A fitted model's guesses for known or invented materials (not simulated directly)

compound  space group  case  theory  remark  result
CaY7  Fm-3m, No. 225  -  ML-r2SCAN  -  predicted band gap 0.00 eV
93HfO2-7TiO2 glass (mol%)  -  -  ML-r2SCAN  a learned potential made the glass  static dielectric constant 19.7
ScTi2O4(100) slab  Fd-3m, No. 227  -  ML-RPBE  -  adsorption energy of Cl by RPBE -2.51 eV
Cu2SrP2  Ccc2, No. 37  neutral strontium vacancy (V_{Sr}), Sr-rich conditions  ML-r2SCAN  -  formation energy 3.76 eV
YMgAl2  Amm2  Al migration by the vacancy mechanism, path: the easiest  ML-r2SCAN on a learned potential's paths  -  migration barrier 0.69 eV
EuGe(100) slab  Pm-3m, No. 221  -  ML-r2SCAN  -  work function 3.38 eV
Ti2SiTe  R3m, No. 160  -  ML-r2SCAN  -  plasma frequency 1.61 eV
Sr3O6S(100) slab  Cmc2_1, No. 36  -  ML-r2SCAN  -  surface energy 0.53 J/m²
In0.1875Al0.625Ga0.1875N/In0.125Al0.875N on Al0.1875Ga0.8125N(10−10)  -  -  ML-HSE06 + spin-orbit coupling  this method failed a lab check  hole barrier from the first layer into the second 0.20 eV
CeCuTe2  P2_1/c, No. 14  -  ML-r2SCAN  -  predicted band gap 0.56 eV
amorphous Al66Si34 oxynitride with 39% N  -  -  ML-r2SCAN  a learned potential made the glass  formation energy -2.26 eV/atom
In0.1875Ga0.8125As/AlP grown on GaAs0.0625P0.9375(001)  -  -  ML-HSE06 + spin-orbit coupling  this method failed a lab check  electron barrier from the first layer into the second -0.33 eV
cubic antiperovskite Na3OCl(100)/TiO2(100) (P4_2/mnm)  -  -  ML-r2SCAN+rVV10 with HSE06 band edges  -  valence offset (film less substrate) 0.47 eV
IrNiBa2O6  I-42d, No. 122  -  ML-r2SCAN+U  -  hole mass 6.7 m_e
Si0.21875Ge0.78125/Co0.375Ge0.625 grown on Si0.75Ge0.25(001)  -  -  ML-HSE06 + spin-orbit coupling  this method failed a lab check  hole barrier from the first layer into the second 0.25 eV
glassy Co39Fe26B19Si16  -  -  ML-r2SCAN  a learned potential made the glass  formation energy -0.09 eV/atom